Surrogate-model predictions for possibly hypothetical materials (not simulated directly):

compound & symmetry & case & method & remark & result \\
\hline
monolayer GaS on Ti(0001) & - & - & ML-r2SCAN+rVV10 with HSE06 band edges & this method failed a lab check & electron barrier 1.72 eV \\
C₂H₆Pt₃I₆P₂O₂ & No. 58 & - & ML-r2SCAN+rVV10 & - & hole mass 1.15 m_e \\
CaLaCo₂ & No. 38 & neutral v(La) center, at the La-rich extreme & ML-r²SCAN & - & formation energy 2.12 eV \\
Sc6Ni5Rh & P1 & (11-2) surface & an ML model of the study of adsorption in HSE06+D4 (starting from r2SCAN's structures) & - & adsorption energy of N by HSE06+D4 -1.93 eV \\